compound; method; remark; work of separation per unit area [J m⁻²]
RuAl2(001) [Fddd] on a K2Se(110) [Fm-3m] substrate; ML-r2SCAN+rVV10; this method failed a lab check; 0.8
Sc3InN(100) [Pm-3m] on a CaBr2(100) [Pnnm] substrate; ML-r2SCAN+rVV10; this method failed a lab check; 0.6
Sb2S3(100) [Pnma] on a Ta(110) [Im-3m] substrate, coincidence cell 2; ML-r2SCAN+rVV10; this method failed a lab check; 3.3
PdCoO2(01-15) [R-3m] on a Ti(10-11) [P6_3/mmc] substrate; ML-r2SCAN+rVV10; this method failed a lab check; 5.6